Estimated by a model fitted to DFT

With estimated HSE06, we obtain for Ga_Si–Ti_Si in beta-Si3N4 [P63/m] a binding energy (positive if they attract) (between neutral defects) of 0.04 eV.
Calculations on Fe_In–Va_In in zinc-blende InP with ML-HSE06 yield a binding energy (positive if they attract) (Fe_In(0) + v_In(-2) → Fe_In–v_In(-2)) of 0.17 eV.
Calculations on Na on Al's site next to Ta on Al's site in zinc-blende AlAs [F-43m] with surrogate HSE06 yield a binding energy (positive if they attract) (Na_Al(-1) + Ta_Al(+2) → Na_Al–Ta_Al(+1)) of 0.87 eV.
Calculations on Ga on Ge's site next to Se on Ge's site in diamond-cubic Ge [Fd-3m] with ML-HSE06 yield a binding energy (positive if they attract) (Ga_Ge(-1) + Se_Ge(+2) → Ga_Ge–Se_Ge(+1)) of 0.94 eV.
Calculations on H_i–Li_i in monoclinic HfO2 with ML-predicted HSE06 yield a binding energy (positive if they attract) (Fermi level at mid-gap) of -0.09 eV.
With surrogate HSE06, we obtain for As_O–H_i in α-quartz SiO2 [P3221] a binding energy (positive if they attract) (Fermi level at mid-gap) of 2.95 eV.
Calculations on Bi_Si–Pd_Si in diamond cubic Si [Fd-3m] with ML-predicted HSE06 yield a binding energy (positive if they attract) (Bi_Si(+1) + Pd_Si(-1) → Bi_Si–Pd_Si(0)) of 0.57 eV.
Calculations on W on Ga's site next to a vacancy of As in CuAu-I ordered InGaAs2 [P-4m2] (an ordered alloy) with ML-HSE06 yield a binding energy (positive if they attract) (Fermi level at the valence band's top) of -0.26 eV.
Calculations on Zr_Ga–Ni_i in monoclinic Ga2O3 with surrogate HSE06 yield a binding energy (positive if they attract) (Fermi level at the conduction band's bottom) of 0.07 eV.
Calculations on Ag on C's site next to B on C's site in 4H-SiC [P63mc] with ML-estimated HSE06 yield a binding energy (positive if they attract) (Ag_C(-1) + B_C(-1) → Ag_C–B_C(-2)) of 0.28 eV.
With surrogate HSE06, we obtain for Mg_Hf–Y_Hf in zircon-type HfSiO4 a binding energy (positive if they attract) (Mg_Hf(-2) + Y_Hf(-1) → Mg_Hf–Y_Hf(-3)) of -0.6 eV.
Calculations on Na on Zn's site next to interstitial C in wurtzite ZnO [P63mc] with surrogate HSE06 yield a binding energy (positive if they attract) (Na_Zn(-1) + C_i(+1) → Na_Zn–C_i(0)) of 0.92 eV.